crystal & space group & theory & predicted gap at face [eV] \\
\hline
NaGe$_{2}$N$_{3}$(010) slab & Cmc2$_{1}$, No. 36 & ML-r2SCAN meta-GGA & 2.6 \\